compound & symmetry & system & theory & isochoric heat capacity [MJ/(m³ K)] \\
\hline
Mg₂P₂Se₆ & Ibca, No. 73 & absolute temperature 300 K & ML-r²SCAN+rVV10 & 1.53 \\